These calculated values have been blurred a little, so none is exact.

Applied to As on Ge's site next to B on Ge's site in diamond-cubic Ge (Fd-3m), approximate HSE06 hybrid DFT gives the E_bind (Fermi level in the middle of the gap, energy cost of separating the pair) as 0.1 eV.
System: Mg on Si's site next to interstitial O in β-Si3N4 (P63/m) (remark: Mg_Si–O_i(+1) can rearrange into a lower defect; Mg_Si–O_i(0) can rearrange into a lower defect; Mg_Si–O_i can rearrange into a lower defect); functional: approximate HSE06 hybrid DFT; (0/+1) CTL above the VBM: about 0.4 eV.
We report the approximate r²SCAN+rVV10 with HSE06 band edges p-type Schottky barrier height for a Zn(0001) contact on InN(0001)A (remark: this method failed a lab check: a barrier's change between two metals on one substrate) as 1.75 eV.
When As for Si in plane 4 (site 3, with 4 Si as neighbours) at a contact of amorphous Ti0.50Si0.50 on Si, sample 7 is treated with approximate HSE06 with spin–orbit coupling, the n-SBH change is -0.7 eV.
